Properties predicted by machine learning for materials that may not exist:

When the lanthanum zinc gallium germanide La$_{3}$ZnGa$_{3}$Ge$_{2}$ (space group P$\bar{6}$2m, no. 189) is calculated with ML-r2SCAN, the bare intraband plasma frequency ħω_p is 2.26 eV. When Cu1 Hf4 Ir1 Pa4 Ru1 Ti4 (space group P1, no. 1) is calculated with ML-r2SCAN, the bare intraband plasma frequency ħω_p is 2.20 eV. We ran ML-r2SCAN on LaMg4Ag5 (space group P4/mmm) and found that its bare intraband plasma frequency ħω_p is 6.00 eV. We ran ML-r2SCAN on Fe1 K1 S6 U1 Y6 (space group Cmcm, no. 63) and found that its bare intraband plasma frequency ħω_p is 1.94 eV.